{"compound": "O2 Th1", "space_group": "I4/mcm", "method": "ML-r2SCAN+rVV10", "elastic modulus (E) [GPa]": 217}
{"compound": "Y5Sn2Se5", "space_group": "I4/mmm", "method": "ML-r2SCAN meta-GGA", "elastic modulus (E) [GPa]": 98}
{"compound": "Ag7 As4 Mg2 Sb1 Sm2", "space_group": "P4/nmm", "method": "ML-r2SCAN meta-GGA", "elastic modulus (E) [GPa]": 84}
{"compound": "HfSc2N3", "space_group": "P-3m1", "method": "ML-r2SCAN meta-GGA", "elastic modulus (E) [GPa]": 433}